Estimates for ideal, clean interfaces

ML-estimated r2SCAN+rVV10 gives hexagonal Si$_{3}$N$_{4}$(10-10) grown on KH(110) a work of interfacial separation of 1.45 J/m2.

ML-estimated r2SCAN+rVV10 gives Pnma SrRuO3(010) on Fm-3m Al(110) a work of interfacial separation of 3.21 J/m2.

ML-estimated r2SCAN+rVV10 gives ZrNi$_{3}$(0001) grown on LiO(0001) (remark: this method failed a lab check: work of separation) a work of interfacial separation of 1.41 J/m2.

ML-estimated r2SCAN+rVV10 predicts that Cmcm TiSi2(001) on Immm K2PtS2(011) (remark: this method failed a lab check: work of separation) has a work of interfacial separation of 0.49 J/m2.

ML-estimated r2SCAN+rVV10 gives PdGe(111) grown on KLaO$_{2}$(0001) (remark: this method failed a lab check: work of separation) a work of interfacial separation of 0.53 J/m2.

ML-estimated r2SCAN+rVV10 predicts that TmOI(001) grown on BiFeO$_{3}$(11-20) has a work of interfacial separation of 0.33 J/m2.

ML-estimated r2SCAN+rVV10 gives TaN(10-11) (P-62m) grown on InF$_{3}$(10-11) (remark: this method failed a lab check: work of separation) a work of interfacial separation of 2.48 J/m2.

ML-estimated r2SCAN+rVV10 predicts that LiTl(110) grown on SrTiO$_{3}$(110) (remark: this method failed a lab check: work of separation) has a work of interfacial separation of 1.04 J/m2.

ML-estimated r2SCAN+rVV10 predicts that bcc W(110) grown on CdZnTe$_{2}$(112) [zincblende (110)] (remark: this method failed a lab check: work of separation) has a work of interfacial separation of 1.97 J/m2.

ML-estimated r2SCAN+rVV10 gives Nb$_{3}$B$_{2}$(100) grown on Hf$_{2}$Si(101) a work of interfacial separation of 4.16 J/m2.

ML-estimated r2SCAN+rVV10 predicts that TbZn(110) grown on ZnGeAs$_{2}$(110) (remark: this method failed a lab check: work of separation) has a work of interfacial separation of 1.92 J/m2.

ML-estimated r2SCAN+rVV10 predicts that Cu$_{3}$Au(111) grown on Co$_{2}$MnAl(111) has a work of interfacial separation of 3.23 J/m2.

ML-estimated r2SCAN+rVV10 gives Pd(001) on MgCO3(10−14) (calcite structure) (remark: this method failed a lab check: a work of adhesion's change between two substrates) a work of separation (WoS) of 0.67 J/m2.

ML-estimated r2SCAN+rVV10 gives Fddd Sc2Te3(001) on P-3m1 BaMg2Bi2(0001) a work of interfacial separation of 0.58 J/m2.

ML-estimated r2SCAN+rVV10 predicts that R3m MoS2(0001) on I41/a SrMoO4(101) has a work of interfacial separation of 0.33 J/m2.

ML-estimated r2SCAN+rVV10 gives ZrRu(110) grown on AuSn(10-11) a work of interfacial separation of 2.87 J/m2.

ML-estimated r2SCAN+rVV10 gives Ta$_{3}$AlC$_{2}$(0001) grown on Ba$_{2}$MgWO$_{6}$(110) (remark: this method failed a lab check: work of separation) a work of interfacial separation of 1.87 J/m2.

ML-estimated r2SCAN+rVV10 gives P-3m1 SrZn2P2(0001) on F-43m ZnSe(111)A a work of interfacial separation of 0.89 J/m2.

ML-estimated r2SCAN+rVV10 gives BaPd(010) grown on NbC(100) a work of interfacial separation of 1.03 J/m2.

ML-estimated r2SCAN+rVV10 predicts that R-3m Sb(0001) on P63/mmc Hf(0001) has a work of interfacial separation of 1.91 J/m2.

ML-estimated r2SCAN+rVV10 predicts that TiSi$_{2}$(010) (Cmcm) grown on CaTi$_{2}$O$_{4}$(001) has a work of interfacial separation of 2.05 J/m2.

ML-estimated r2SCAN+rVV10 predicts that Ta$_{4}$AlC$_{3}$(0001) grown on CaTe(100) (remark: this method failed a lab check: work of separation) has a work of interfacial separation of 1.31 J/m2.

ML-estimated r2SCAN+rVV10 predicts that InS(100) grown on ThO$_{2}$(110) has a work of interfacial separation of 0.57 J/m2.

ML-estimated r2SCAN+rVV10 gives hexagonal C(0001) grown on AlGaN$_{2}$(010) [wurtzite (10-10)] (remark: this method failed a lab check: work of separation) a work of interfacial separation of 0.41 J/m2.

ML-estimated r2SCAN+rVV10 predicts that SrSi$_{6}$N$_{8}$(100) grown on RbCl(100) has a work of interfacial separation of 0.85 J/m2.

ML-estimated r2SCAN+rVV10 gives Pd$_{7}$Se$_{2}$(001) grown on HfRu(110) a work of interfacial separation of 3.72 J/m2.

ML-estimated r2SCAN+rVV10 gives Ta$_{2}$AlC(0001) grown on Gd$_{3}$GaO$_{6}$(110) (remark: this method failed a lab check: work of separation) a work of interfacial separation of 2.02 J/m2.

ML-estimated r2SCAN+rVV10 predicts that MoB(110) covered by Na(110) (remark: this method has passed no lab check, and failed one on pairs that react) has a work of separation (WoS) of 1.53 J/m2.

ML-estimated r2SCAN+rVV10 gives CeO$_{2}$(110) covered by K(110) (remark: this method failed a lab check: a work of adhesion's change between two substrates) a work of separation (WoS) of 0.95 J/m2.

ML-estimated r2SCAN+rVV10 predicts that Ba(110) on CaTiO3(100) (orthorhombic perovskite structure) (remark: this method failed a lab check: a work of adhesion's change between two substrates) has a work of separation (WoS) of 1.03 J/m2.

ML-estimated r2SCAN+rVV10 gives MoO$_{3}$(100) covered by W(110) (remark: this method failed a lab check: a work of adhesion's change between two substrates) a work of separation (WoS) of 2.04 J/m2.

ML-estimated r2SCAN+rVV10 predicts that AuSn(10-11) grown on Pt$_{2}$Si(112) has a work of interfacial separation of 2.04 J/m2.